Estimates, from a fitted model

# ML-estimated bulk modulus [GPa]; ML-estimated formation energy [eV/atom]; ML-estimated atomic volume [Å³]; ML-estimated Debye temperature Θ_D [K]
Mn$_2$Ta$_2$O$_7$ | 163 -2.77 11.81 420